Surrogate-model predictions

Q: What does surrogate r2SCAN+rVV10 give for bcc W(110) on top of SrSn(010)?
A: The work of separation is 1.79 J/m².